Estimated by a model fitted to DFT

With surrogate HSE06 hybrid DFT, we obtain for a Mn interstitial defect neighboring a Si-on-Hf substitution in baddeleyite-type HfO2 (remark: shallow levels aren't counted) a (+/0) CTL above the VBM of 3.66 eV.